Learned estimates of DFT results for possibly hypothetical materials (not first-principles results):

Within ML-r2SCAN+rVV10 with HSE06 band edges, boron oxide (01-11) [P3121] covered by tantalum hemicarbide (0001) [P-3m1] (remark: this method failed a lab check) is found to have a φBn of 3.19 eV. La2Pd2O5(111) [P42/m] covered by tantalum tetratelluride (100) [P4/mcc] was studied in ML-r2SCAN+rVV10 with HSE06 band edges (remark: this method failed a lab check), where its φBn equals 1.44 eV. P-3m1 Ag2F(01-11) on P42/ncm AuI(001) was studied in ML-r2SCAN+rVV10 with HSE06 band edges (remark: this method failed a lab check), where its φBn equals 1.09 eV. Bi4Te3(10-11) [R-3m] covered by gold(100) [Fm-3m] was studied in ML-r2SCAN+rVV10 with HSE06 band edges (remark: this method failed a lab check), where its φBn equals 0.09 eV. tin selenide (010) [Cmcm] covered by holmium arsenide (100) [Fm-3m] was studied in ML-r2SCAN+rVV10 with HSE06 band edges (remark: this method failed a lab check; 4f levels left out), where its φBn equals 0.23 eV. P63/mmc C(0001) on P-3m1 TiS2(0001) was studied in ML-r2SCAN+rVV10 with HSE06 band edges (remark: this method failed a lab check), where its φBn equals 0.26 eV. Within ML-r2SCAN+rVV10 with HSE06 band edges, zinc telluride (100) [F-43m] covered by Ti5Se4(110) [I4/m] (remark: this method failed a lab check) is found to have a φBn of 1.09 eV. lanthanum stannate (100) [Fd-3m] covered by zirconium silicon selenide (001) [P4/nmm] was studied in ML-r2SCAN+rVV10 with HSE06 band edges (remark: this method failed a lab check), where its φBn equals 1.92 eV.